# Approximate values from a learned model for materials that may not exist

crystal & functional & remark & valence-band edge of the first layer above that of the second layer [eV] \\
\hline
interface of GaAsSb (Sb fraction 0.9375) with In$_{0.25}$Al$_{0.6875}$Ga$_{0.0625}$As$_{0.375}$P$_{0.625}$, pseudomorphic on Al$_{0.8125}$Ga$_{0.1875}$As(110) & ML-HSE06+SOC & this method failed a lab check & 1.73 \\